Estimates from a network trained on simulations for real and hypothetical materials (not calculations):

SrRh6Si3Te(10-11) surface [P-6m2, #187] by ML-BEEF-vdW, on RPBE's structures -> adsorption energy ΔE_ads of CO calculated with the BEEF-vdW functional -2.28 eV
Na2CaO2 [I-42d] by ML-r²SCAN -> ε∞ 2.86
NpOBr [R-3m, #166] by ML-HSE06 -> predicted Eg 2.34 eV
W2B(001)/AgIn5Se8(001) by ML-r2SCAN+rVV10 with HSE06 band edges (remark: this method failed a lab check) -> n-SBH 0.67 eV
amorphous Ba8S62Zn30 by ML-r2SCAN with HSE06's shift (remark: a learned potential made the glass; this method failed a lab check) -> predicted optical band gap (Tauc) 2.84 eV
FeTiTaBr6 [P42nm, #102] by ML-r2SCAN+U -> electron effective mass m* 6.9 m_e
Mg3HgS4 [P-43m, #215] by ML-r2SCAN+rVV10 -> bulk elastic modulus 61 GPa
amorphous La0.56Hf0.4Mg0.04O1.68 by ML-r2SCAN+rVV10 (remark: a learned potential made the glass) -> modulus of elasticity 99 GPa
GaAs/Al0.5Ga0.5As0.8125Sb0.1875 heterostructure, strained to GaAs (110) by ML-HSE06 + spin-orbit coupling (remark: this method failed a lab check) -> valence band offset ΔEv (positive if lower in Al0.5Ga0.5As0.8125Sb0.1875) -0.07 eV
K2NaCu32Al6 [P-3m1, #164] by ML-r²SCAN -> formation energy from the elements -0.06 eV per atom
Mg2Ge7Se13 [I-42m] by ML-r2SCAN+rVV10 -> rigidity modulus 13.1 GPa
bilayer Ca2CuS2Br2 by ML-r2SCAN+rVV10 (remark: this method failed a lab check) -> ideal work of separation 0.254 J/m2
Li13CuZr7N14(01-12) surface [P3, #143] by ML-r²SCAN -> ionization potential (IP) 3.23 eV
K5ScO4 [Pmmn, #59] by ML-r²SCAN (remark: without LO-TO splitting) -> top zone-centre optical mode 592 1/cm
GaN(0001)–YGa interface by ML-r2SCAN with HSE06 band edges (remark: this method failed a lab check) -> n-SBH 0.80 eV
Cu2HgIn2S5 [Cm], F on S's site by ML-HSE06 (remark: further charges may be stable) -> trap level Et − Ev (+/0) 0.72 eV
GdBi3Fe4O12 [Pm], (101) surface, from the bulk band edges by ML-r2SCAN+U -> ionization potential (IP) 5.64 eV
Co2FeGe(100) surface [Fm-3m, #225] by ML-r2SCAN+rVV10 -> surface formation energy 2.69 J/m2
CrNbO4 [Pbcn, #60], niobium diffusion via vacancies, ion charge: 3, path: the easiest by ML-r2SCAN on a learned potential's paths -> migration barrier 2.98 eV
RuAl(110)–Nb2O5(111) (B-type pentoxide structure) interface by ML-r2SCAN+rVV10 (remark: this method failed a lab check) -> work of separation W_sep 1.38 J/m2
InNbO4 [P2/c], Sc on In's site by ML-DD-RSH-CAM (remark: further charges may be stable) -> trap level Et − Ev (0/-) 5.44 eV
Ir [Fm-3m], dilute Ge solute by ML-r²SCAN -> impurity solution energy relative to its pure element 0.46 eV
Sr3Si2Ga3 [C2/m, #12] by ML-r²SCAN -> predicted Eg 0.00 eV
In3Au–a-Al2O3 interface by ML-r²SCAN (remark: a learned potential made the glass; this method failed a lab check) -> metal gate effective work function 3.96 eV
Ag3PO4(110)/RhF3(10-14) heterostructure by ML-r2SCAN+rVV10 with HSE06 band edges -> valence band offset ΔEv (positive if lower in RhF3) 0.50 eV
amorphous Ge50Al25Sn25 oxide by ML-r2SCAN+rVV10 (remark: a learned potential made the glass) -> modulus of elasticity 93 GPa
BiI3 [P-31m, #162], interstitial copper atom (Cu_{i}) by ML-HSE06 (remark: further charges may be stable) -> trap level Et − Ev (0/-) 2.47 eV
RaHo2PdO5 [P4/mbm, #127], pair of Ra_Ho and Ho_Ra antisite defects, charge: 0 by ML-r²SCAN -> formation energy of a pair of neighbouring anti-site defects 3.03 eV
Ti5Si3(0001)/GaSb(100) by ML-r2SCAN+rVV10 with HSE06 band edges (remark: this method failed a lab check) -> n-SBH 0.49 eV
Bi3Fe2SbO10 [Pnnm] by ML-r2SCAN+U and HSE06 -> ε∞ 5.23
Na10Se4S [I4/m, #87] by ML-r2SCAN+rVV10 and PBEsol+U -> static relative permittivity 7.0
P63/mcm Ti5Si3(10-10) on Fm-3m CaO(100), fit 2 by ML-r2SCAN+rVV10 (remark: this method failed a lab check) -> work of separation W_sep 1.39 J/m2